Estimates from a network trained on simulations:

compound & space group & theory & mean electron mass [m_e] \\
\hline
trigonal Li2LaYPo4 & P-3m1, trigonal & ML-r²SCAN+rVV10 & 0.55 \\
monoclinic Li3YBi2Se6 & C2/m, monoclinic & ML-r²SCAN & 0.48 \\
Mg5CdBr12 & C2/m & ML-r²SCAN+U+rVV10 & 0.42 \\
orthorhombic Ac2GdAl4SiNO11 & F222, orthorhombic & ML-r²SCAN & 2.68 \\
monoclinic C14H8ClKCo4 & P2/c, monoclinic & ML-r²SCAN+rVV10 & 3.1 \\
monoclinic Cs3PbSe3 & C2/c, monoclinic & ML-r²SCAN+rVV10 & 1.34 \\
Co2TeO6 & P321 & ML-r²SCAN+U & 2.37 \\
monoclinic Ca4SbAsO & Pm, monoclinic & ML-r²SCAN & 0.39 \\
monoclinic C10H14N4O2 & Cc, monoclinic & ML-r²SCAN+rVV10 & 5.0 \\
orthorhombic Zn(HF2)2 & Fddd, orthorhombic & ML-r²SCAN & 0.55 \\
TlTaOBr2Cl2 & C2 & ML-r²SCAN+rVV10 & 1.11 \\
hexagonal Ca3Ga2TiO8 & P63mc, hexagonal & ML-r²SCAN+U & 1.89 \\
Ba3Mg8GaSbN10 & P21/c & ML-r²SCAN+rVV10 & 0.43 \\
orthorhombic CsLuMnO3 & Cmcm, orthorhombic & ML-r²SCAN+U & 0.50 \\
triclinic C16H20BeMo6N6O22 & P-1, triclinic & ML-r²SCAN+rVV10 & 8.7 \\
orthorhombic Li2GeSiS4 & Pmn21, orthorhombic & ML-r²SCAN & 0.56 \\
monoclinic BaMo2O3(PO4)(P2O7) & Cc, monoclinic & ML-r²SCAN+U & 9.3 \\
monoclinic Rb2PdC2 & C2, monoclinic & ML-r²SCAN & 0.52 \\
monoclinic KNaNb2O6 (KNN) & Pm, monoclinic & ML-r²SCAN & 0.60 \\
monoclinic C15H18O2Cr & P21, monoclinic & ML-r²SCAN+rVV10 & 12.0 \\
tetragonal Li6MoN4 & P42/nmc, tetragonal & ML-r²SCAN & 1.86 \\
rhombohedral Rb2HfTe3O12 & R-3m, rhombohedral & ML-r²SCAN & 0.45 \\
hexagonal HgS2O7 & P63cm, hexagonal & ML-r²SCAN+rVV10 & 0.67 \\
HgH2Se2O8 & P21/c & ML-r²SCAN & 0.54 \\
triclinic Bi4CdO8 & P-1, triclinic & ML-r²SCAN & 1.21 \\
triclinic CuMn2(AsO4)2F2 & P-1, triclinic & ML-r²SCAN+U & 3.4 \\
Cs2HfS4 & Cmcm & ML-r²SCAN+rVV10 & 1.30 \\
monoclinic Fr2YScTe4 & P2/m, monoclinic & ML-r²SCAN+rVV10 & 0.59 \\
orthorhombic K2PdBrF3 & Amm2, orthorhombic & ML-r²SCAN & 1.40 \\
monoclinic NaCe2UTa4O16 & P21/c, monoclinic & ML-r²SCAN+U & 3.8 \\
orthorhombic CdScON & Pca21, orthorhombic & ML-r²SCAN & 0.38 \\
trigonal W3MoTe6Se2 & P3m1, trigonal & ML-r²SCAN+rVV10 & 0.54 \\